| formula | symmetry | method | energy distance from the lowest conduction band to the next [eV] |
|---|---|---|---|
| Be3In2Si3O12 | Ia-3d, no. 230 | ML-DFT (r2SCAN) | 1.17 |
| RbNaCeBr6 | P-31c, no. 163 | ML-r²SCAN+rVV10 | 0.00 |
| Zn5CdO6 | C2/m | ML-DFT (r2SCAN) | 4.20 |
| TlInPo2 | I4/mcm | ML-r²SCAN+rVV10 | 1.24 |
| Sc2RhS4Cl | C2/m | ML-r²SCAN+rVV10 | 0.35 |
| La2ZnZrO6 | R-3, no. 148 | ML-DFT (r2SCAN) | 0.08 |
| ordered Ga0.25Al0.75P | Pmn21, no. 31 | ML-DFT (r2SCAN) | 0.01 |
| Na5LiB6O12 | Cm, no. 8 | ML-DFT (r2SCAN) | 1.34 |
| Ca2SiS4 (calcium thiosilicate) | P21/m, no. 11 | ML-r²SCAN+rVV10 | 0.37 |
| Sr2CaWO6 | I4/m, no. 87 | ML-DFT (r2SCAN) | 0.36 |
| ScCrO4Cl | P-1 | ML-DFT (r2SCAN) | 0.07 |
| C6H6F2KNO3S | P21/c, no. 14 | ML-r²SCAN+rVV10 | 0.00 |